Surrogate-model predictions

{"formula": "SiO2", "sg": "P3221", "case": "H in interstitial configuration with charge +1, α-quartz", "xc": "ML-predicted r2SCAN", "hopping barrier for long-range diffusion [eV]": 0.41}
{"formula": "GeO2", "case": "interstitial Sr atoms, q = +2, α-quartz", "xc": "surrogate r2SCAN", "rate-limiting migration barrier [eV]": 0.38}
{"formula": "La2O3", "case": "interstitial I with charge -1, hexagonal", "xc": "surrogate r2SCAN", "activation energy for migration [eV]": 0.83}
{"formula": "SiC", "sg": "F-43m", "case": "+3 state of In on the Si site paired with a Si vacancy, 3C", "xc": "ML-r2SCAN", "energy barrier for diffusion (excluding formation) [eV]": 5.57}
{"formula": "Si2N2O", "case": "interstitially diffusing Pt with charge +1, orthorhombic", "xc": "ML-estimated HSE06", "migration barrier [eV]": 0.63}
{"formula": "WS2", "sg": "P63/mmc", "case": "P_int in the -1 charge state, bulk 2H", "xc": "ML-predicted r2SCAN", "kinetic barrier to long-range diffusion [eV]": 1.08}
{"formula": "Ni", "sg": "Fm-3m", "case": "C_Ni–V_Ni pair, fcc", "xc": "ML-predicted r2SCAN", "rate-limiting migration barrier [eV]": 1.35}
{"formula": "tetragonal SrTiO3", "case": "interstitially diffusing Ni carrying total charge +1", "xc": "ML-predicted r2SCAN", "rate-limiting migration barrier [eV]": 1.66}